Rough figures, taken from calculations and perturbed at random

## monoclinic hafnium dioxide in P2<sub>1</sub>/c, Lu<sub>Hf</sub>–Ta<sub>Hf</sub> center
approximate DFT-HSE06 results
(+/0) charge transition level below the CBM: 6.2 eV

## sapphire (aluminium oxide), Cl<sub>O</sub>–V<sub>O</sub> center
approximate DFT-HSE06 results
remark: the host may rearrange around Cl_O–v_O(-1)
(0/-) charge transition level below the CBM: 0.94 eV